Within ML-r2SCAN+rVV10, the Co(10-10)–1L-phosphorene interface is found to have a Wad (unrelaxed) of 3.82 J/m^2.

Within ML-DD-RSH-CAM, Br at the Se position in IrSbSe [P213] (remark: further charges may be stable) is found to have a (+1/0) charge transition level above the VBM of 1.70 eV.

Within ML-r2SCAN+rVV10 with HSE06 band edges, Zr on Pr's site in PrTa3O9 [P21/m] (remark: further charges may be stable; 4f levels left out) is found to have a (+1/0) charge transition level above the VBM of 4.33 eV.

Within ML-HSE06, the Ca2MnP2O8(001) surface [P21/c] (from the bulk band edges) is found to have a VBM depth below vacuum of 6.73 eV.

The (111) surface of Rb7Cu6O13 [Cmcm] was studied in ML-r2SCAN+U, where its VBM depth below vacuum equals 4.14 eV.

PbTiO3/BiIn0.25Lu0.75O3 on a (001) Ba0.5Sr0.5HfO3 substrate was studied in an ML model of a dielectric-dependent hybrid with spin–orbit coupling (remark: this method failed a lab check), where its conduction band discontinuity ΔEc (positive if higher in BiIn0.25Lu0.75O3) equals 1.28 eV.

Gallium dissolved at low concentration in Bi [R-3m] was studied in ML-r2SCAN+rVV10, where its solution energy relative to the elemental solute equals 0.59 eV.

InAlTi4C4 [P-6m2] was studied in ML-r²SCAN, where its r2SCAN plasma frequency equals 3.57 eV.